Learned estimates of DFT results (not calculations).

We ran ML-r²SCAN on Ta11Ti3Mn6Nb10 [P-4m2] and found that its cohesive energy is 6.3 eV/atom. When Co3Ni2Au2 [Cmmm] is calculated with ML-r²SCAN, the least unscreened plasma energy over polarisations is 5.1 eV. We ran ML-r²SCAN on triclinic Sc12LaAc3N16 [P-1] and found that its elastic constant (C66) is 99 GPa. When rhombohedral ordered Sn0.5Ge0.5Te [R-3m] is calculated with ML-r2SCAN+rVV10, the estimated least direct gap slope with log volume is 4.0 eV. We ran ML-r²SCAN on YNi4Mo3Ir6Rh2 [I4/mmm] and found that its width of hyperbolic range is 0.00 eV. When tetragonal Rh2Pt13Sn2Mn2O2 [P4mm] is calculated with ML-r²SCAN, the lowest plasmon is 22 eV. We ran ML-r²SCAN on RbMn(CN)3 [Fm-3m] and found that its reflectance (633 nm) is 7 %. We ran ML-r²SCAN on tetragonal Cs3MgBeGe2Bi3P4 [I-4] and found that its birefringence is 0.39. When tetragonal Zn3Mo2 [I4/mmm] is calculated with ML-r²SCAN, the reflectance (633 nm) is 52 %. We ran ML-r2SCAN+rVV10 on H4PoS3 [Pm] and found that its estimated band gap with spin-orbit coupling is 1.5 eV. We ran ML-r2SCAN+rVV10 with HSE06 band edges on Cmcm TlI(010) on P-3m1 CaMg2Sb2(0001) and found that its conduction offset (film less substrate) is -0.6 eV. We ran ML-r²SCAN on orthorhombic CuRh2Ni3 [Fddd] and found that its spin polarisation at Fermi level is -53 %.